Surrogate-model predictions

- cobalt monosilicide (100) [P2_13] covered by dimolybdenum nitride (001) [I4_1/amd]: ML-estimated r²SCAN+rVV10 work of separation W_sep 3.9 J/m²
- niobium carbide (100) [Fm-3m] covered by thorium monoselenide (100) [Fm-3m]: ML-estimated r²SCAN+rVV10 work of separation W_sep 1.5 J/m²
- LaOS (201) [Cmce] covered by tantalum nitride (10-10) [P-6m2]: ML-estimated r²SCAN+rVV10 (remark: this method failed a lab check: work of separation) work of separation W_sep 1.2 J/m²
- zirconium disilicide (021) [Cmcm] covered by CoGa (110) [Pm-3m]: ML-estimated r²SCAN+rVV10 work of separation W_sep 3 J/m²
- silver selenate (001) [Fddd] covered by scandium trialuminide (111) [Pm-3m]: ML-estimated r²SCAN+rVV10 (remark: this method failed a lab check: work of separation) work of separation W_sep 5.1 J/m²
- zinc selenide (100) [F-43m] covered by potassium fluoride (100) [Fm-3m]: ML-estimated r²SCAN+rVV10 work of separation W_sep 0.4 J/m²
- Pt2Si3 (0001) [P6_3/mmc] covered by hafnium dihydride (112) [I4/mmm]: ML-estimated r²SCAN+rVV10 work of separation W_sep 2.6 J/m²
- Ru(0001) on Sr-ended SrZrO3(010) (orthorhombic perovskite structure): ML-estimated r²SCAN+rVV10 (remark: this method failed a lab check: a work of adhesion's change between two substrates) work of separation W_sep 1.1 J/m²